Neural-network predictions for possibly hypothetical materials.

* Sc2ZnGa5 in P4/mmm, #123: ML-r²SCAN interband part of Im ε(ω) at a photon energy of 1.25 eV 26
* argentous oxide in P2_1/m, #11: ML-r²SCAN interband part of Im ε(ω) at a photon energy of 1.25 eV 3.6
* Sr3Zn2Ga2Mo7C2 in R-3m, #166: ML-r²SCAN interband part of Im ε(ω) at a photon energy of 1.25 eV 29
* Y5RhPt2 in Pbam: ML-r²SCAN interband part of Im ε(ω) at a photon energy of 1.25 eV 27
* ScMnRh2 in Fm-3m, #225: ML-r²SCAN interband part of Im ε(ω) at a photon energy of 1.25 eV 30
* Nb4PdAu in P4/mmm, #123: ML-r²SCAN interband part of Im ε(ω) at a photon energy of 1.25 eV 39
* Sr2Al3Co3Si7Ge3 in R-3, #148: ML-r²SCAN interband part of Im ε(ω) at a photon energy of 1.25 eV 17
* Y2MnTe7 in Cmmm, #65: ML-r2SCAN+rVV10 interband part of Im ε(ω) at a photon energy of 1.25 eV 10
* MgPd5Ag2 in I4/mmm: ML-r²SCAN interband part of Im ε(ω) at a photon energy of 1.25 eV 27
* Ba6Sr3CaGa3Ni5 in P4/mmm: ML-r²SCAN interband part of Im ε(ω) at a photon energy of 1.25 eV 20
* LaMg3Ir in P2_1/m, #11: ML-r²SCAN interband part of Im ε(ω) at a photon energy of 1.25 eV 32
* LaTaAgAl in F-43m: ML-r²SCAN interband part of Im ε(ω) at a photon energy of 1.25 eV 33
* Sr4Ti3Cu in Pmm2, #25: ML-r²SCAN interband part of Im ε(ω) at a photon energy of 1.25 eV 22
* SrLa2Ni4 in Immm, #71: ML-r²SCAN interband part of Im ε(ω) at a photon energy of 1.25 eV 27
* SiIr2Au in Im-3m, #229: ML-r²SCAN interband part of Im ε(ω) at a photon energy of 1.25 eV 19
* TbO3 in P63/mmc: ML-r²SCAN interband part of Im ε(ω) at a photon energy of 1.25 eV 1.0
* Hf12Nb15Fe34Pt7 in P4/mmm: ML-r²SCAN interband part of Im ε(ω) at a photon energy of 1.25 eV 37
* Mn6WFe in R3m, #160: ML-r²SCAN interband part of Im ε(ω) at a photon energy of 1.25 eV 39
* V6SnP in Pm-3, #200: ML-r²SCAN interband part of Im ε(ω) at a photon energy of 1.25 eV 46
* YCrGe3 in C2, #5: ML-r²SCAN interband part of Im ε(ω) at a photon energy of 1.25 eV 27
* Zr3Mn15V8Co4 in P-1: ML-r²SCAN interband part of Im ε(ω) at a photon energy of 1.25 eV 37
* Mg4PaInSn2Ir4 in R3, #146: ML-r²SCAN interband part of Im ε(ω) at a photon energy of 1.25 eV 24
* ZrScNi2 in P4/mmm: ML-r²SCAN interband part of Im ε(ω) at a photon energy of 1.25 eV 12
* Ga3Pt in R-3m: ML-r²SCAN interband part of Im ε(ω) at a photon energy of 1.25 eV 28
* Mg6Mn4CdInNi2 in P6_3/mmc, #194: ML-r²SCAN interband part of Im ε(ω) at a photon energy of 1.25 eV 34
* Sc2Rh4InTe in P4/mmm, #123: ML-r²SCAN interband part of Im ε(ω) at a photon energy of 1.25 eV 27
* Y21Fe2Hg4Te2Se4 in Imm2, #44: ML-r²SCAN interband part of Im ε(ω) at a photon energy of 1.25 eV 24
* Sr2Au4Sn3 in Cmce: ML-r²SCAN interband part of Im ε(ω) at a photon energy of 1.25 eV 35
* ordered Sr2Ag3As0.4P0.6 in Fmmm, #69: ML-r²SCAN interband part of Im ε(ω) at a photon energy of 1.25 eV 14
* Fe2NiPdH6 in Fm-3m, #225: ML-r²SCAN interband part of Im ε(ω) at a photon energy of 1.25 eV 24
* Th2InSb in Fm-3m, #225: ML-r2SCAN+rVV10 interband part of Im ε(ω) at a photon energy of 1.25 eV 25
* Ag5Zn2Si2 in P-1, #2: ML-r²SCAN interband part of Im ε(ω) at a photon energy of 1.25 eV 39